Estimated by a model fitted to DFT

a tetragonal CuAu(110)/cubic BaZrO3(100) stack was studied in ML-predicted r2SCAN+rVV10 (remark: this method failed a lab check: work of separation), where its ideal work of separation (W_sep) equals 1.12 J m-2.

Within ML-predicted r2SCAN+rVV10, I4/mmm MoSi2(110) on P63/mmc MoTe2(0001) (remark: this method failed a lab check: work of separation) is found to have an ideal work of separation (W_sep) of 0.83 J m-2.

a face-centered cubic Ag(110)/C40 TaGe2(10-10) stack was studied in ML-predicted r2SCAN+rVV10, where its ideal work of separation (W_sep) equals 2.2 J m-2.

Within ML-predicted r2SCAN+rVV10, a tetragonal NbPd3(001)/half-Heusler DyNiSb(100) stack (remark: this method failed a lab check: work of separation) is found to have an ideal work of separation (W_sep) of 3.23 J m-2.

Within ML-predicted r2SCAN+rVV10, a cubic PdCu3(100)/tetragonal ZrO2(101) stack (remark: this method failed a lab check: work of separation) is found to have an ideal work of separation (W_sep) of 1.2 J m-2.

Within ML-predicted r2SCAN+rVV10, a trigonal Ni2In3(01-11)/tetragonal Ti2N(110) stack is found to have an ideal work of separation (W_sep) of 3.11 J m-2.

Within ML-predicted r2SCAN+rVV10, a cubic LaSn3(111)/cubic CoSi2(111) stack is found to have an ideal work of separation (W_sep) of 2.07 J m-2.

Within ML-predicted r2SCAN+rVV10, a TiO2(100) (P42/mnm)/M'-GdTaO4(010) stack is found to have an ideal work of separation (W_sep) of 1.16 J m-2.